ML-r2SCAN with HSE06 band edges gives F on S's site in Y2O2S (space group P-3m1) (in the growth that favours it most) (remark: further charges may be stable) a formation energy (E_F = E_g/2) of -0.63 eV.
ML-DFT-r2SCAN gives tetragonal Na3NdBi2 (space group P4/nmm, no. 129) a bulk modulus K of 29.1 GPa.
ML-r2SCAN+U predicts that rhombohedral V7(BO3)8 (space group R-3, no. 148) has a bulk modulus K of 188 GPa.
ML-r2SCAN+rVV10 predicts that triclinic Ni20Br28S4 (space group P-1, no. 2) has a bulk modulus K of 37.2 GPa.
ML-r2SCAN+rVV10 gives ε-GaSe (0001) on top of Ta2B (001) (remark: this method failed a lab check) an ideal work of separation (W_sep) of 1.84 J m⁻².
ML-DFT-r2SCAN predicts that RbNdTa2O7 (space group P4/mmm) has an ε_s of 39.0.
an ML model of a dielectric-dependent hybrid with spin–orbit coupling predicts that La0.5Y0.5Al0.5Sc0.5O3/BiScO3 on AgTa0.25Nb0.75O3(001) (remark: this method failed a lab check) has a barrier height for holes going from the first layer to the second layer of -1.08 eV.
ML-DFT-HSE06 predicts that La4GdO7 (space group Cm) has an estimated energy gap of 1.14 eV.
ML-r2SCAN+rVV10 predicts that the (5 1 0) surface of orthorhombic Ga9Ag3Se13 (space group Pnnm, no. 58) (from the bulk band edges) has an ionization energy of 5.59 eV.
ML-DFT-r2SCAN predicts that orthorhombic NaHf10P9N4 (space group Pnma, no. 62) has a bulk modulus K of 85 GPa.
ML-r2SCAN+rVV10 with HSE06 band edges gives the point defect V_Se in orthorhombic Ba2Lu2Se5 (space group Cmc2_1, no. 36) (at the allowed chemical potentials that minimize its formation energy) (remark: further charges may be stable) a formation energy (E_F = E_g/2) of -0.16 eV.
ML-DFT-r2SCAN predicts that a dilute Ti solute in Nb (space group Im-3m) has a solution enthalpy referenced to the pure solute element of 0.20 eV.